Machine-learning estimates, not calculations

monoclinic ZrO2, one Ga atom in place of a host Zr atom in the first coordination shell of the Te-on-O substitution / estimated HSE06 / stabilization energy of the pair in Ga_Zr(+1) + Te_O(+6) → Ga_Zr–Te_O(+7) 2.48 eV
2H-WSe2 [P63/mmc], first-neighbour pair formed by one Se atom in an interstitial position and one Mg atom in place of a host W atom / ML-predicted HSE06 (remark: shallow levels aren't counted) / -2/-3 level relative to the VBM 1.11 eV
β-Ga2O3, Se on the O site next to a Mn_i interstitial / estimated HSE06 (remark: shallow levels aren't counted) / thermodynamic charge transition level (+5/+3) from the valence band 0.78 eV
wurtzite BeO [P63mc], scandium in place of one beryllium atom paired with a vacant oxygen site / ML-HSE06 / binding energy, neutral complex from neutral partners 3.48 eV
HfZrO4, interstitially diffusing Bi, q = -1, ordered ferroelectric / ML-estimated r2SCAN / migration barrier 0.97 eV
anatase TiO2 [I41/amd], Sb_Ti-F_i pair / ML-estimated HSE06 / defect-pair binding energy for Sb_Ti(+1) + F_i(-1) → Sb_Ti–F_i(0) 0.11 eV
alpha-Al2O3 [R-3c], Be on Al's site next to interstitial Cu / ML-HSE06 / pair binding energy (Be_Al(-1) + Cu_i(+1) → Be_Al–Cu_i(0)) 1.1 eV
HfO2, +2 state of the Cr interstitial, polar orthorhombic / surrogate r2SCAN / migration barrier 2.63 eV
zircon-type HfSiO4, yttrium at a silicon site paired with interstitial fluorine / surrogate HSE06 / defect-pair binding energy for Y_Si(-1) + F_i(-1) → Y_Si–F_i(-2) 0.31 eV
zinc-blende ZnS, interstitially diffusing Bi, q = -1 / ML-r2SCAN / activation energy for migration 0.91 eV
zircon-type ZrSiO4, N_O-K_i complex / surrogate HSE06 / energy lowering upon pairing, N_O(+1) + K_i(+1) → N_O–K_i(+2) -0.02 eV
Ir [Fm-3m], diffusing B interstitials, fcc / ML-predicted r2SCAN / kinetic barrier to long-range diffusion 1.68 eV
SiGe, ordered as zinc blende (the real alloy is random), B substituting for Si next to Pd substituting for Si / surrogate HSE06 (remark: shallow levels aren't counted) / transition level above valence band (0/-1) 0.35 eV
bixbyite Y2O3, Ga on the Y sublattice with interstitial H as its nearest neighbour / ML-HSE06 (remark: shallow levels aren't counted) / ε(+2/+1) − E_V 0.42 eV
wurtzite AlN [P63mc], S_N-Sn_Al pair / surrogate HSE06 / association energy for S_N(+1) + Sn_Al(+1) → S_N–Sn_Al(+2) -0.8 eV
ZnTe [F-43m], Ga migration by the interstitial mechanism, zinc-blende, charge +3 / estimated r2SCAN / long-range migration barrier 1.07 eV
hexagonal La2O3, Ta_La substitutional defect directly beside Mo substituting for La / ML-predicted HSE06 / binding energy (positive if they attract) (Mo_La(-1) + Ta_La(0) → Mo_La–Ta_La(-1)) 0.87 eV
Cu2O [Pn-3m], complex of substitutional copper on the oxygen sublattice and iron on the copper site / ML-estimated HSE06 (remark: shallow levels aren't counted) / energy of the +1/0 transition above the valence band top 1.05 eV
germanium, 1NN complex of Sb occupying one Ge site with interstitial Li / ML-estimated HSE06 / binding energy (positive if they attract) (between neutral defects) -0.08 eV
tetragonal SrTiO3, As on Ti's site next to Ni on Ti's site / estimated HSE06 / stabilization energy of the pair in As_Ti(+1) + Ni_Ti(-1) → As_Ti–Ni_Ti(0) 0.08 eV
SiC [F-43m], vacancy-mediated cobalt diffusion, 3C, on Si's site, paired with a vacancy of Si, charge +3 / ML-r2SCAN / activation energy for migration 5.85 eV
bulk 2H-MoS2, Y_int in the +3 charge state / ML-HSE06 / long-range migration barrier 1.51 eV
SnO [P4/nmm], interstitial Ge diffusion, tetragonal, charge 0 / ML-r2SCAN / migration barrier 0.85 eV
rock-salt MgO, I on O's site next to P on O's site / surrogate HSE06 (remark: shallow levels aren't counted) / +4/+2 thermodynamic level (from VBM) 0.89 eV